Estimated by a model fitted to DFT

When LaS(100)/YNiSb(100) is calculated with surrogate r2SCAN+rVV10 (remark: this method failed a lab check: work of separation), the work per unit area to separate the interface into two free surfaces is 1.3 J m-2. We ran surrogate r2SCAN+rVV10 on Sr3BiN(110)/LiO(11-20) and found that its work per unit area to separate the interface into two free surfaces is 1.6 J m-2. When I4/mmm SrGa4(103) on Fm-3m LaSe(100) is calculated with surrogate r2SCAN+rVV10, the work per unit area to separate the interface into two free surfaces is 1.2 J m-2. When BiOBr(001)/ZnGa2Se4(100) is calculated with surrogate r2SCAN+rVV10, the work per unit area to separate the interface into two free surfaces is 0.2 J m-2. We ran surrogate r2SCAN+rVV10 on cubic GaN(110)/SrSnO3(001) and found that its work per unit area to separate the interface into two free surfaces is 2.5 J m-2. When Im-3m Ir3Ge7(110) on F-43m GaSb(110) is calculated with surrogate r2SCAN+rVV10 (remark: this method failed a lab check: work of separation), the work per unit area to separate the interface into two free surfaces is 1.6 J m-2. When P63/mmc Ta3AlC2(0001) on Pmmn RuB2(110) is calculated with surrogate r2SCAN+rVV10, the work per unit area to separate the interface into two free surfaces is 5.6 J m-2. We ran surrogate r2SCAN+rVV10 on N-terminated Ti3AlN(001) (antiperovskite type) covered by TiAl(101) (remark: this method has passed no lab check, and failed one on pairs that react) and found that its reversible work per unit area to separate the interface into two free surfaces is 3.1 J m-2. We ran surrogate r2SCAN+rVV10 on NbAs(001)/MgCu2(100) and found that its work per unit area to separate the interface into two free surfaces is 3.5 J m-2. We ran surrogate r2SCAN+rVV10 on HoMg(100)/W2B(001) and found that its work per unit area to separate the interface into two free surfaces is 3.9 J m-2. When NiMnSb(110)/Ba2BiSbO6(01-12) is calculated with surrogate r2SCAN+rVV10 (remark: this method failed a lab check: work of separation), the work per unit area to separate the interface into two free surfaces is 1.2 J m-2. We ran surrogate r2SCAN+rVV10 on Co2B(101)/NdNbO4(010) (remark: this method failed a lab check: work of separation) and found that its work per unit area to separate the interface into two free surfaces is 1.3 J m-2. We ran surrogate r2SCAN+rVV10 on A15 W(110)/K2S3(010) (remark: this method failed a lab check: work of separation) and found that its work per unit area to separate the interface into two free surfaces is 3.3 J m-2. We ran surrogate r2SCAN+rVV10 on Hf3Ge2(110)/ThNi2(10-11) and found that its work per unit area to separate the interface into two free surfaces is 3.5 J m-2. When Fe3Al2Si4(001)/Ti2InN(10-10) is calculated with surrogate r2SCAN+rVV10, the work per unit area to separate the interface into two free surfaces is 2.1 J m-2. When Hf5Si3(0001)/SnTe(111) is calculated with surrogate r2SCAN+rVV10 (remark: this method failed a lab check: work of separation), the work per unit area to separate the interface into two free surfaces is 2.5 J m-2. We ran surrogate r2SCAN+rVV10 on TaC(100)/MgH2(101) (remark: this method failed a lab check: work of separation) and found that its work per unit area to separate the interface into two free surfaces is 1.7 J m-2. We ran surrogate r2SCAN+rVV10 on LaMg2(110)/LaMg(100) and found that its work per unit area to separate the interface into two free surfaces is 1.5 J m-2. We ran surrogate r2SCAN+rVV10 on SiC(11−20) (4H structure) covered by V(110) (remark: this method failed its lab check) and found that its reversible work per unit area to separate the interface into two free surfaces is 4.7 J m-2. We ran surrogate r2SCAN+rVV10 on Fddd TiSi2(001) on P-3m1 MgO2H2(0001) (remark: this method failed a lab check: work of separation) and found that its work per unit area to separate the interface into two free surfaces is 0.4 J m-2. When CoB(001)/Ca2Sn(100) is calculated with surrogate r2SCAN+rVV10 (remark: this method failed a lab check: work of separation), the work per unit area to separate the interface into two free surfaces is 2.3 J m-2. When Imma BaAg2(121) on P42/mnm SnO2(101) is calculated with surrogate r2SCAN+rVV10 (remark: this method failed a lab check: work of separation), the work per unit area to separate the interface into two free surfaces is 2 J m-2. When NiSb(10-11)/Pd7Se2(001) is calculated with surrogate r2SCAN+rVV10, the work per unit area to separate the interface into two free surfaces is 2.6 J m-2. When K3Sb(10-10)/NbBO4(100) is calculated with surrogate r2SCAN+rVV10, the work per unit area to separate the interface into two free surfaces is 0.7 J m-2.